Properties predicted by machine learning for possibly hypothetical materials:

We ran ML-r²SCAN with HSE06 band edges on the silicon(100)–Nb3Te interface (remark: this method failed a lab check) and found that its Schottky barrier height for electrons is 0.40 eV.
We ran ML-r²SCAN with HSE06 band edges on the c-BN(001)–Pt3Pb interface (remark: this method failed a lab check) and found that its Schottky barrier height for electrons is 3.49 eV.